1. Ti6Ni3GeTe3O26 (P312, No. 149), at 300 K: ML-r2SCAN meta-GGA thermal diffusivity α (lattice only) 2.46 mm²/s
2. AgYF4 (silver yttrium fluoride) (I4_1/a, No. 88), at 300 K: ML-r2SCAN meta-GGA thermal diffusivity α (lattice only) 0.65 mm²/s
3. lithium orthomolybdate (C2/c, No. 15), at 300 K: ML-r2SCAN meta-GGA thermal diffusivity α (lattice only) 1.22 mm²/s
4. AISe (P-4m2, No. 115), at 300 K: ML-r²SCAN+rVV10 thermal diffusivity α (lattice only) 0.56 mm²/s
5. Cs3AlGe2O7 (C2/c), at 300 K: ML-r2SCAN meta-GGA thermal diffusivity α (lattice only) 0.59 mm²/s
6. Sr4OCl6 (P63mc), at 300 K: ML-r²SCAN+rVV10 thermal diffusivity α (lattice only) 0.65 mm²/s
7. Mg2CO4 (Fd-3m, No. 227), at 300 K: ML-r²SCAN+U thermal diffusivity α (lattice only) 6.6 mm²/s
8. CaYO(PO4) (P-1), at 300 K: ML-r2SCAN meta-GGA thermal diffusivity α (lattice only) 1.11 mm²/s
9. KLiS (potassium lithium sulfide) (Pnma, No. 62), at 300 K: ML-r2SCAN meta-GGA thermal diffusivity α (lattice only) 1.31 mm²/s
10. ordered Mg0.5Hg0.5O (R-3m, No. 166), at 300 K: ML-r2SCAN meta-GGA thermal diffusivity α (lattice only) 8.6 mm²/s
11. Nd5Te3Se2F5 (P1), at 300 K: ML-r2SCAN meta-GGA thermal diffusivity α (lattice only) 0.99 mm²/s
12. Y2MgPdO6 (yttrium magnesium palladium oxide) (P2_1/c, No. 14), at 300 K: ML-r2SCAN meta-GGA thermal diffusivity α (lattice only) 2.19 mm²/s
13. Ho3GaO6 (holmium gallium oxide) (Cmc2_1, No. 36), at 300 K: ML-r2SCAN meta-GGA thermal diffusivity α (lattice only) 2.35 mm²/s
14. Ag2VF6 (silver vanadium fluoride) (P4_2/mnm, No. 136), at 300 K: ML-r²SCAN+U thermal diffusivity α (lattice only) 0.39 mm²/s
15. K2AgPO4 (P21/m), at 300 K: ML-r2SCAN meta-GGA thermal diffusivity α (lattice only) 0.45 mm²/s
16. AgBi(SeO4)2 (C2/m), at 300 K: ML-r2SCAN meta-GGA thermal diffusivity α (lattice only) 0.42 mm²/s